ML estimates for materials that may not exist

According to ML-r²SCAN+rVV10 with HSE06 band edges, monoclinic SrBi$_2$O$_4$(100) contacted by tetragonal NbGa$_3$(001) (remark: this method failed a lab check) has an electron barrier height of 0.71 eV.

According to ML-DFT-r2SCAN, Eu3Ir7Ga2 in R-3m has an unscreened plasma frequency of 2.22 eV.

At the ML-DFT-r2SCAN level, Ag$_3$NaO$_{12}$Ta$_4$ in R3c shows a m$_e$* of 0.68 m_0.

At the ML-DFT-r2SCAN level, rubidium tetrahydridoborate (RbBH$_4$) in Pnma shows a m$_h$* of 5.6 m_0.

At the ML-r²SCAN+rVV10 level, amorphous (HfO$_2$)$_{0.795}$(Al$_2$O$_3$)$_{0.157}$(Bi$_2$O$_3$)$_{0.048}$ (remark: a learned potential made the glass) shows an energy of formation ΔE$_f$ of -3.46 eV per atom.

According to ML-DFT-HSE06, Mg3Pb2N3F in P21/m has a low-frequency dielectric constant of 19.4.

According to ML-r²SCAN+rVV10 with HSE06 band edges, Cr$_\text{Mg}$ in zinc-blende magnesium telluride (remark: further charges may be stable) has a transition level ε(0/-1) measured from the VBM of 2.22 eV.

At the ML-DFT-r2SCAN level, the (111) AuInNb$_6$ surface in Pm-3 shows a work function of 3.88 eV.

At the ML-DFT-r2SCAN level, LaRhS in P4$_2$/mmc shows a predicted electronic band gap of 0.00 eV.

According to ML-DFT-r2SCAN, ordered Mg$_{0.5}$Zn$_{0.5}$S in Pmn2$_1$ has an optical permittivity ε$_{opt}$ of 4.54.

According to ML-DFT-r2SCAN, the (10-2) Ca$_2$N$_4$PuU surface in P2/m has a γ$_{surf}$ of 1.07 J/m2.

According to ML-DFT-r2SCAN, amorphous Ge$_{10}$Si$_{28}$Sb$_{30}$Se$_{32}$ (remark: a learned potential made the glass) has a static dielectric constant ε$_0$ of 17.2.

At the ML-DFT-r2SCAN level, yttrium oxytungstate (Y$_2$WO$_6$) in P2$_1$2$_1$2$_1$ shows a low-frequency dielectric constant of 19.2.

At the ML-r²SCAN+rVV10 level, the (001) Ir$_5$Na$_2$Si$_5$Th$_2$ surface in P4/nmm shows a work function of 2.66 eV.

According to ML-DFT-r2SCAN, LaNdO$_7$ReTc in Fd-3m (remark: without LO-TO splitting) has a highest-frequency Γ mode without LO–TO splitting of 751 cm⁻¹.

At the ML-DFT-r2SCAN level, phosphorus dissolved at low concentration in elemental manganese (Mn) in P6$_3$/mmc shows a heat of solution with respect to the pure elemental solute of -0.79 eV.

According to ML-r²SCAN+rVV10, SrGeSe2 in Pmn21 has a m$_e$* of 0.35 m_0.

According to ML-r²SCAN+rVV10 with HSE06 band edges, orthorhombic DyCl$_3$(001) with a trigonal SrMg$_2$Sb$_2$(0001) overlayer, lattice match 2 (remark: 4f levels left out) has a valence band offset of SrMg$_2$Sb$_2$ with respect to DyCl$_3$ of 4.61 eV.

According to ML-r²SCAN+rVV10, MoSSe monolayer (S side down)/TiSe$_2$ has an unrelaxed work of separation W$_{sep}$ of 0.28 J/m2.

According to ML-DFT-r2SCAN, the (010) Ca$_5$Cd$_3$F$_{20}$Mg$_2$ surface in P-1 has an ionization potential of 8.33 eV.

At the ML-r²SCAN+rVV10 with HSE06 band edges level, rhombohedral InSe(0001) with a rhombohedral Sb$_2$Te$_3$(0001) overlayer shows a valence band offset of Sb$_2$Te$_3$ with respect to InSe of 0.86 eV.

According to ML-DFT-r2SCAN, Cr3MnB4 in Pmm2 has an unscreened plasma frequency of 2.65 eV.

According to ML-DFT-r2SCAN, the a-HfSiO$_4$/Ni$_3$Ga interface (remark: a learned potential made the glass; this method failed a lab check) has a metal gate effective work function of 4.45 eV.

At the ML-DFT-r2SCAN level, the (001) Bi$_3$O$_7$Sb$_6$Ti$_2$ surface in C2/m shows a work function of 4.32 eV.